## Hg3MgSe4 (space group P-43m, #215), Ru substitutional on Hg (Ru_Hg), in the growth limit that most favours this defect
ML-r2SCAN+rVV10 with HSE06 band edges results
remark: further charges may be stable
formation energy with Fermi level in mid gap: 1.29 eV

## NiNdS2 (space group P21/c, #14), Ga substitutional on Ni (Ga_Ni), in the growth limit that most favours this defect
ML-r2SCAN with HSE06 band edges results
remark: further charges may be stable
formation energy with Fermi level in mid gap: 1.07 eV